Estimates, from a fitted model

Columns: ML-estimated mean atomic volume [Å^3]; ML-estimated melting point [K]; ML-estimated bulk modulus [GPa]
MnV3Se10 = 23, 967, 30.4
Gd2PBr3 (space group Pbcn) = 30, 1267, 30.2
C5H5NOCl2 = 11.8, 418, 10.2
LuSnRh = 20, 1871, 121
SbH6O2F5 = 10.6, 348, 14.9
Ta2Ru3Ge2 = 15.5, 2023, 218
Sr2MgPO6 (space group P21/c) = 11.5, 1891, 141
Mg2GeB2O7 = 9.2, 1634, 156
CsCeKS3 = 32, 1305, 27.9
GdZrF7 = 15.5, 1246, 46.6
KFeH2C3O7 = 12.7, 734, 34.1
NaH2 = 11.9, 552, 16.8
Cu3SrIrO6 = 12.2, 1425, 111
YbCr2BiS9 = 21, 1171, 43.4
SnN5O5 (space group C2/c) = 15.4, 445, 15.8
monoclinic C7H3N2S6K (space group C2/c) = 16.4, 540, 11.0